| compound | functional | result |
|---|---|---|
| P-4m2 InGaSb2(001) [zincblende (100)] on Pa-3 RuS2(100) | ML-r2SCAN+rVV10 with HSE06 band edges | valence band lineup (InGaSb2 measured from RuS2) 1.44 eV |
| P63/m Si3N4(11-20) on Pcca BiGaO3(010) | ML-r2SCAN+rVV10 with HSE06 band edges | valence band lineup (Si3N4 measured from BiGaO3) 0.15 eV |
| Cu2CdSnTe4 (101) on top of V2MoO8 (010) | ML-r2SCAN+rVV10 with HSE06 band edges | valence band lineup (Cu2CdSnTe4 measured from V2MoO8) 1.64 eV |
| BaCu2Se2 (001) on top of Bi2Te3 (0001) | ML-r2SCAN+rVV10 with HSE06 band edges | valence band lineup (BaCu2Se2 measured from Bi2Te3) 0.47 eV |
| BaTe (100) on top of Ca4As2O (001) | ML-r2SCAN+rVV10 with HSE06 band edges | valence band lineup (BaTe measured from Ca4As2O) -0.52 eV |
| GaAs (110) on top of CaAgAs (10-10) | ML-r2SCAN+rVV10 with HSE06 band edges | valence band lineup (GaAs measured from CaAgAs) -0.85 eV |
| PtAs2 (100) on top of Sr3As4 (110) | ML-r2SCAN+rVV10 with HSE06 band edges | valence band lineup (PtAs2 measured from Sr3As4) 0.11 eV |
| CdF2 (111) on top of Ag2BaSnS4 (100) | ML-r2SCAN+rVV10 with HSE06 band edges | valence band lineup (CdF2 measured from Ag2BaSnS4) -4.47 eV |
| Al4CO4 (110) on top of MgH2 (101), fit 2 | ML-r2SCAN+rVV10 with HSE06 band edges | valence band lineup (Al4CO4 measured from MgH2) -0.05 eV |
| MgS (100) on top of MgF2 (110) | ML-r2SCAN+rVV10 with HSE06 band edges | valence band lineup (MgS measured from MgF2) 5.14 eV |
| orthorhombic BiVO4 (010) on top of TiS2 (0001) | ML-r2SCAN+rVV10 with HSE06 band edges | valence band lineup (BiVO4 measured from TiS2) -1.95 eV |
| Cu2CdSiTe4 (110) on top of La2SiO5 (100), fit 2 | ML-r2SCAN+rVV10 with HSE06 band edges | valence band lineup (Cu2CdSiTe4 measured from La2SiO5) 2.48 eV |